{"compound": "Zn2Au7", "space_group": "#164", "method": "ML-r2SCAN", "elastic constant C11 [GPa]": 180}
{"compound": "Y5Cu4Sn", "space_group": "P4/mmm", "method": "ML-r2SCAN", "elastic constant C11 [GPa]": 117}
{"compound": "Sc2O7Te2", "space_group": "#32", "method": "ML-r2SCAN+rVV10", "elastic constant C11 [GPa]": 151}
{"compound": "AlIrRhMg", "space_group": "#216", "method": "ML-r2SCAN", "elastic constant C11 [GPa]": 325}
{"compound": "CaCu2", "space_group": "P21/m", "method": "ML-r2SCAN+rVV10", "elastic constant C11 [GPa]": 92}
{"compound": "AuCuTiMg", "space_group": "#99", "method": "ML-r2SCAN", "elastic constant C11 [GPa]": 156}
{"compound": "Tl2Ta3TeSO8", "space_group": "#2", "method": "ML-r2SCAN", "elastic constant C11 [GPa]": 105}
{"compound": "LaRu2PN", "space_group": "Cmcm", "method": "ML-r2SCAN", "elastic constant C11 [GPa]": 273}
{"compound": "Ga2NiAc3O9", "space_group": "#148", "method": "ML-r2SCAN+U", "elastic constant C11 [GPa]": 287}
{"compound": "RuSnGaSr2", "space_group": "#59", "method": "ML-r2SCAN+rVV10", "elastic constant C11 [GPa]": 83}
{"compound": "SrBr2 (strontium dibromide)", "space_group": "#189", "method": "ML-r2SCAN+rVV10", "elastic constant C11 [GPa]": 52}
{"compound": "Ga3NiZr2", "space_group": "#10", "method": "ML-r2SCAN", "elastic constant C11 [GPa]": 231}
{"compound": "CrMo4Nb5", "space_group": "#123", "method": "ML-r2SCAN", "elastic constant C11 [GPa]": 364}
{"compound": "Pt6OBi", "space_group": "P4/mmm", "method": "ML-r2SCAN", "elastic constant C11 [GPa]": 244}
{"compound": "SnNiMg5Ge", "space_group": "#204", "method": "ML-r2SCAN", "elastic constant C11 [GPa]": 107}
{"compound": "ScAuZn4", "space_group": "Immm", "method": "ML-r2SCAN", "elastic constant C11 [GPa]": 165}
{"compound": "C10Ag12CoNO7Sb", "space_group": "#2", "method": "ML-r2SCAN+rVV10", "elastic constant C11 [GPa]": 74}
{"compound": "PtNi7Br12", "space_group": "#148", "method": "ML-r2SCAN+rVV10", "elastic constant C11 [GPa]": 67}
{"compound": "Ga2CS", "space_group": "#122", "method": "ML-r2SCAN", "elastic constant C11 [GPa]": 166}
{"compound": "Pd7Ir12Eu2", "space_group": "#59", "method": "ML-r2SCAN", "elastic constant C11 [GPa]": 361}
{"compound": "Ni12Ga3Mg15CaBa5", "space_group": "#148", "method": "ML-r2SCAN", "elastic constant C11 [GPa]": 75}
{"compound": "CaCoSiSn2", "space_group": "#119", "method": "ML-r2SCAN", "elastic constant C11 [GPa]": 109}
{"compound": "GaSm3S6", "space_group": "#36", "method": "ML-r2SCAN", "elastic constant C11 [GPa]": 127}
{"compound": "Ga4MnSrSe8", "space_group": "#5", "method": "ML-r2SCAN+rVV10", "elastic constant C11 [GPa]": 66}
{"compound": "Y3Mg3IrNZn", "space_group": "#162", "method": "ML-r2SCAN", "elastic constant C11 [GPa]": 125}
{"compound": "Sr2AlZn3CrSn4Rh", "space_group": "P42/mmc", "method": "ML-r2SCAN", "elastic constant C11 [GPa]": 107}
{"compound": "Au4MgTi2V", "space_group": "#123", "method": "ML-r2SCAN", "elastic constant C11 [GPa]": 187}
{"compound": "Ca4SeTe3", "space_group": "P4/mmm", "method": "ML-r2SCAN", "elastic constant C11 [GPa]": 79}
{"compound": "GaPtRh3", "space_group": "#15", "method": "ML-r2SCAN", "elastic constant C11 [GPa]": 372}
{"compound": "TiSc3Te5", "space_group": "#193", "method": "ML-r2SCAN", "elastic constant C11 [GPa]": 97}
{"compound": "SnGaIn4", "space_group": "#12", "method": "ML-r2SCAN", "elastic constant C11 [GPa]": 52}
{"compound": "Al2GaNiIr2Zr3", "space_group": "#38", "method": "ML-r2SCAN", "elastic constant C11 [GPa]": 212}